{"compound": "Ta0.62Sc0.31Sr0.07O2.08 glass", "method": "ML-r²SCAN", "remark": "a learned potential made the glass", "static dielectric constant ε0": 18.8}